Within ML-r2SCAN+rVV10 with HSE06 band edges, CuPd (110) on calcium stannate (001) is found to have an electron barrier of 1.1 eV.